Values estimated by a neural network for known or invented materials (not simulated directly).

ML-r²SCAN predicts that AuCoSrSi<sub>2</sub> (I-4m2) has a cell volume per atom of 18.2 Å³ per atom. ML-r²SCAN+rVV10 predicts that V<sub>6</sub>Ca<sub>10</sub>O<sub>25</sub> (P-6) has a cell volume per atom of 14.1 Å³ per atom. ML-r²SCAN gives Pt<sub>5</sub>Mg (P6/mmm) a cell volume per atom of 16.5 Å³ per atom. ML-r²SCAN predicts that Sr2TaV2IrO6 (P-3m1) has a cell volume per atom of 13.0 Å³ per atom. ML-GGA-PBEsol gives Ga<sub>4</sub>Mg<sub>3</sub>O<sub>9</sub> (C2/m) a cell volume per atom of 10.19 Å³ per atom. ML-r²SCAN+rVV10 gives Ho3InN (Pm-3m) a cell volume per atom of 21.6 Å³ per atom. ML-r²SCAN predicts that PdSc<sub>2</sub>I<sub>2</sub> (Immm) has a cell volume per atom of 28.7 Å³ per atom. ML-r²SCAN predicts that LaRhAuSi2 (C2/m) has a cell volume per atom of 18.8 Å³ per atom. ML-r²SCAN gives Bi2MgPdO6 (R3) a cell volume per atom of 12.6 Å³ per atom. ML-r²SCAN gives Al<sub>2</sub>NiLi<sub>5</sub> (R3m) a cell volume per atom of 14.4 Å³ per atom. ML-r²SCAN+U gives Y<sub>6</sub>BAs<sub>2</sub>O<sub>15</sub> (C2/c) a cell volume per atom of 12.4 Å³ per atom. ML-r²SCAN+rVV10 predicts that Bi<sub>4</sub>GaTi<sub>3</sub>Rb (P6/mmm) has a cell volume per atom of 29.2 Å³ per atom.